However they are worded, all statements below give machine-learned estimates of the named method's results, not calculations or measurements. Some random noise has been added.

For the Cu(111)/V2O5(001) (shcherbinaite structure) interface after the addition of 0.43 ML of N (remark: not checked against measurements), the ML-estimated r2SCAN relaxed separation energy per unit area is 0.1 J/m².
Q: What is the ML-estimated r2SCAN relaxed interfacial work of separation for the Sn(100)/α-MoB-type MoB(110) boundary decorated with 1.1e15 atoms/cm² of O (remark: not checked against measurements)? A: about 0.50 J/m².
Estimated work of separation for ε-TaN-type TaN(10-11) covered first with O at 0.53 monolayer coverage and then with Os(0001) (remark: this method has passed no lab check, and failed one on pairs that react) (ML-estimated r2SCAN+rVV10): 1.66 J/m².
The relaxed work of adhesion obtained with ML-estimated r2SCAN+rVV10 for Fe(110) deposited over 5.2e14 atoms/cm² of Cl on α-MoB-type MoB(112) (remark: this method has passed no lab check, and failed one on pairs that react) is 1.0 J/m2.
For Au(001) in contact with rock salt-type TiN(001) across an interface containing Cr at a dose of 7.5e14 cm^-2 (remark: not checked against measurements), the relaxed separation work expected from ML-estimated r2SCAN is 2.0 J/m2.
For a system consisting of Nb(110) on delafossite-type PtCoO2(01-12) with 11.6 atoms of Cl per square nanometre where the two meet (remark: this method has passed no lab check, and failed one on pairs that react), the ML-estimated r2SCAN+rVV10 relaxed adhesion energy (work per area to split the interface, minimized over which surface keeps the impurity) is 0.6 J/m2.
Within the ML-estimated r2SCAN+rVV10 approximation, the relaxed adhesion energy (work per area to split the interface, minimized over which surface keeps the impurity) for a layer of Al(111) on a substrate of B-ended TaB2(0001) (aluminium diboride structure) with N at a dose of 5.2e14 cm^-2 sandwiched between them (remark: this method has passed no lab check, and failed one on pairs that react) takes the value about 1.5 J/m².
For the Cd(0001)/Al2O3(100) (β-gallia structure) junction incorporating 3.1e14 Ti atoms per square centimetre (remark: this method failed a lab check: a work of adhesion's change between two substrates), we find the ML-estimated r2SCAN+rVV10 film-substrate work of separation (including relaxation, with the impurity remaining on the surface where it is more stable) to be 0.7 J/m².
